Please note that all values here are machine-learned estimates of the indicated method's results, not actual calculations or measurements. Some random noise has been added.

The ML-predicted r2SCAN value of the relaxed separation work for ZrO2(101) (tetragonal zirconia structure) coated with Ir(111), with 2.2e14 H atoms per square centimetre at the boundary (remark: not checked against measurements) is 0.8 J/m2.
Result for Au(001) on Si-ended CoSi(111) (FeSi structure) with C at an areal density of 11.3 nm^-2 trapped beneath the film (remark: this method has passed no lab check, and failed one on pairs that react), ML-predicted r2SCAN+rVV10 level, relaxed separation work: 0.8 J/m2.
At the ML-predicted r2SCAN+rVV10 level, the relaxed work of adhesion for an interface holding Al at a coverage of 0.58 ML between CoAl(110) and rhombohedral MoB2-type MoB2(01-12) (remark: this method has passed no lab check, and failed one on pairs that react) is 3.2 J/m².
With the ML-predicted r2SCAN+rVV10 functional, the relaxed separation energy per unit area for a film of Sn(100) on C40-type TaSi2(10-11) with Cr at an areal density of 8.1 nm^-2 at the interface (remark: this method has passed no lab check, and failed one on pairs that react) works out to 2.3 J/m2.
For the relaxed adhesion energy (work per area to split the interface, minimized over which surface keeps the impurity) of the interface between Pd(001) and rutile-type RuO2(100) containing Zr at a dose of 4.8e14 cm^-2 (remark: this method has passed no lab check, and failed one on pairs that react), ML-predicted r2SCAN+rVV10 yields about 2.04 J/m².
With ML-predicted r2SCAN, the separation energy per unit area (after relaxation, impurity kept on the side that minimizes the energy) for Sc-ended aluminium diboride-type ScB2(0001) covered first with a sheet density of 2.6e14 C atoms per cm² and then with Cu(111) (remark: not checked against measurements) is 3.4 J/m².
As for the K(110)/rock salt-type TaN(110) boundary decorated with C at a coverage of 2.50 ML (remark: this method has passed no lab check, and failed one on pairs that react), the work of separation after relaxation with ML-predicted r2SCAN+rVV10 comes out at 1.7 J/m².
[ML-predicted r2SCAN+rVV10] The work of separation (relaxed separated slabs minus the joined interface, per unit area, with the impurity on its preferred side) for the Ag(001)-on-IrO2(100) (rutile structure) interface carrying F impurities at 1.2e15 cm⁻² (remark: this method has passed no lab check, and failed one on pairs that react) is 2.4 J/m².
ML-predicted r2SCAN | the interface between Li(110) and AlN(11-20) (wurtzite structure) containing a sheet density of 5.6e14 F atoms per cm² (remark: not checked against measurements) | relaxed film-substrate work of separation | 1.9 J/m2
The ML-predicted r2SCAN+rVV10 prediction for the relaxed separation work (lower of the values for leaving the impurity on the film or on the substrate) of an interface holding C at 1/3 monolayer coverage between Pt(001) and ZrSiO4(100) (zircon structure) (remark: this method failed a lab check: a work of adhesion's change between two substrates) is 1.2 J/m2.
This section concerns the Au(001)/CoSi(110) (FeSi structure) interface with H at an areal density of 8.6 nm^-2 (remark: not checked against measurements), whose relaxed separation work (lower of the values for leaving the impurity on the film or on the substrate) in ML-predicted r2SCAN is about 1.32 J/m².
In ML-predicted r2SCAN, the relaxed separation energy per unit area associated with a layer of TiN(001) on a substrate of FeB-type HfSi(111) with an amount of B equivalent to 0.18 ML sandwiched between them (remark: not checked against measurements) is about 1.8 J/m2.
For Si-ended Ti3SiC2(0001) (312 MAX structure) coated with AgMg(110), with an amount of S equivalent to 0.42 ML at the boundary (remark: this method has passed no lab check, and failed one on pairs that react), the ML-predicted r2SCAN+rVV10 relaxed work of separation (cost per unit area of detaching the film, with the impurity on the more favourable face) is 0.9 J/m².
At the ML-predicted r2SCAN+rVV10 level, the separation energy per unit area (after relaxation, impurity kept on the side that minimizes the energy) for the Au(001)/W2B(101) (CuAl2 structure) boundary decorated with B impurities at 1.0e15 cm⁻² (remark: this method has passed no lab check, and failed one on pairs that react) is about 2.7 J/m².
For Al3Sc(111) on TiSi(001) (FeB structure) with 5.7 atoms of Al per square nanometre where the two meet (remark: this method has passed no lab check, and failed one on pairs that react), the relaxed work of separation at the ML-predicted r2SCAN+rVV10 level of theory is 2.20 J/m2.
Here the work of separation for the Ti(0001)-on-niobium monoxide-type NbO(110) interface carrying a sheet density of 8.7e14 S atoms per cm² (remark: this method has passed no lab check, and failed one on pairs that react) is given by ML-predicted r2SCAN+rVV10 as about 2.37 J/m2.
